Estimated by a model fitted to DFT

a scheelite CaWO4 (001)/orthorhombic CaTiO3 (001) junction was studied in estimated r²SCAN+rVV10, where its interfacial work of separation equals 0.96 J/m^2.
Within estimated r²SCAN+rVV10, a hexagonal ScB2 (10-11)/orthorhombic Pd3S (001) junction is found to have an interfacial work of separation of 3.31 J/m^2.
a cubic ScAl3 (111)/antiperovskite Ti3AlN (111) junction was studied in estimated r²SCAN+rVV10, where its interfacial work of separation equals 3.51 J/m^2.
Within estimated r²SCAN+rVV10, Pnnm CuSe2(001) on I41md TaAs(001) is found to have an interfacial work of separation of 3.01 J/m^2.
Within estimated r²SCAN+rVV10, a MAX-phase Ti2AlN (0001)/tetragonal Hf5Te4 (100) junction is found to have an interfacial work of separation of 2.06 J/m^2.
Within estimated r²SCAN+rVV10, a tetragonal Pt3Ge (101)/C40 NbGe2 (0001) junction is found to have an interfacial work of separation of 3.4 J/m^2.
Within estimated r²SCAN+rVV10, a B2 YAg (100)/rhombohedral PdCoO2 (01-12) junction is found to have an interfacial work of separation of 3.89 J/m^2.
Within estimated r²SCAN+rVV10, R-3 CaSnO3(0001) on R-3m MgB9N(0001) is found to have an interfacial work of separation of 0.94 J/m^2.
Within estimated r²SCAN+rVV10, I4/mmm Gd2BiO2(103) on P63/mmc Lu(0001) is found to have an interfacial work of separation of 2.38 J/m^2.
Be (0001) in contact with lithium metasilicate-structured Li2SiO3 (100) was studied in estimated r²SCAN+rVV10 (remark: this method failed a lab check: a work of adhesion's change between two substrates), where its interfacial work of separation equals 0.46 J/m^2.
a rhombohedral InF3 (01-12)/monoclinic Mg3P2O8 (011) junction was studied in estimated r²SCAN+rVV10, where its interfacial work of separation equals 0.9 J/m^2.
Within estimated r²SCAN+rVV10, Pm-3m Ti3InN(111) on C2/m CuAl(001) is found to have an interfacial work of separation of 3.07 J/m^2.
a cubic LaB6 (111)/cubic SrMg (100) junction was studied in estimated r²SCAN+rVV10, where its interfacial work of separation equals 1.4 J/m^2.
Within estimated r²SCAN+rVV10, a cubic Ir (110)/tetragonal Mo5Si3 (100) junction is found to have an interfacial work of separation of 5.47 J/m^2.
Within estimated r²SCAN+rVV10, a monoclinic CoGe (001)/cubic BaO (100) junction (remark: this method failed a lab check: work of separation) is found to have an interfacial work of separation of 1.61 J/m^2.
a cubic CoSi (110)/cubic Li2Se (110) junction was studied in estimated r²SCAN+rVV10 (remark: this method failed a lab check: work of separation), where its interfacial work of separation equals 1.03 J/m^2.
Within estimated r²SCAN+rVV10, a cubic Ir (111)/rhombohedral CaPtF6 (01-12) junction (remark: this method failed a lab check: work of separation) is found to have an interfacial work of separation of 0.81 J/m^2.
a B2 HoRh (110)/orthorhombic LaYO3 (001) junction was studied in estimated r²SCAN+rVV10 (remark: this method failed a lab check: work of separation), where its interfacial work of separation equals 2 J/m^2.
Within estimated r²SCAN+rVV10, a cubic Ir (111)/trigonal SiO2 (01-11) junction (remark: this method failed a lab check: work of separation) is found to have an interfacial work of separation of 1.82 J/m^2.
Within estimated r²SCAN+rVV10, a tetragonal Mo5Si3 (101)/tetragonal Ta5Si3 (101) junction is found to have an interfacial work of separation of 5.93 J/m^2.
a C15 ScNi2 (111)/tetragonal HfH2 (112) junction was studied in estimated r²SCAN+rVV10, where its interfacial work of separation equals 3.19 J/m^2.
Within estimated r²SCAN+rVV10, a cubic LaSn3 (110)/orthorhombic Y4C5 (010) junction is found to have an interfacial work of separation of 1.94 J/m^2.
Within estimated r²SCAN+rVV10, an orthorhombic Nb3B4 (001)/trigonal Li2ZrF6 (10-11) junction (remark: this method failed a lab check: work of separation) is found to have an interfacial work of separation of 0.47 J/m^2.
an orthorhombic HfSi2 (021)/α-Pt2Si (112) junction was studied in estimated r²SCAN+rVV10, where its interfacial work of separation equals 2.84 J/m^2.
Within estimated r²SCAN+rVV10, Fm-3m Cu(111) on Cmcm ScGe(010) is found to have an interfacial work of separation of 2.32 J/m^2.
Within estimated r²SCAN+rVV10, a bcc Mo (110)/rhombohedral B6As (10-11) junction (remark: this method failed a lab check: work of separation) is found to have an interfacial work of separation of 4.22 J/m^2.
Within estimated r²SCAN+rVV10, a fcc Pd (100)/cubic VH2 (110) junction is found to have an interfacial work of separation of 3.6 J/m^2.
Within estimated r²SCAN+rVV10, a tetragonal MnO2 (100)/rhombohedral Cs2O (0001) junction is found to have an interfacial work of separation of 0.73 J/m^2.
Within estimated r²SCAN+rVV10, an orthorhombic ThSe2 (100)/stannite Cu2CdSnTe4 (001) junction is found to have an interfacial work of separation of 0.35 J/m^2.
a tetragonal Nb3B2 (100)/orthorhombic CaCl2 (010) junction was studied in estimated r²SCAN+rVV10 (remark: this method failed a lab check: work of separation), where its interfacial work of separation equals 1.27 J/m^2.
Zr(0001) on Al2O3(100) (β-gallia structure) was studied in estimated r²SCAN+rVV10 (remark: this method failed a lab check: a work of adhesion's change between two substrates), where its interfacial work of separation equals 1.33 J/m^2.
Within estimated r²SCAN+rVV10, a monoclinic CuAl (11-2)/rhombohedral LiRhO2 (10-14) junction (remark: this method failed a lab check: work of separation) is found to have an interfacial work of separation of 2.51 J/m^2.